Estimates, from a fitted model

Columns: ML-estimated melting point [K]; ML-estimated room-temperature thermal conductivity [W/m·K]; ML-estimated Debye temperature [kelvins]; ML-estimated CTE [ppm/K]
SrB3: 2427 14.9 660 8.1
NbCI: 1622 14.0 240 12.5
TiPt2: 2098 22.8 310 10.0
Si0.32Ni0.68: 1486 30.8 430 13.7
Cd0.24Sr0.76F2: 1535 2.22 360 18.5
Ag7PO6: 1041 1.04 200 15.7
Ba3Li4Co2Cl14: 832 0.97 230 24.9
K4Er2O5: 1526 1.86 320 16.9
CaAu: 1319 58 180 23.0
BaHg3Te4: 964 0.399 140 17.4
Na6HoCl9: 882 1.14 250 34.9
K3ScBr6: 919 0.86 160 31.9
YbTc2: 1775 14.1 220 8.8
Cs3PrBr6: 1035 0.462 110 34.7
RbNa2AlF6: 1178 1.68 390 25.4
Zn4W: 1130 16.9 270 13.0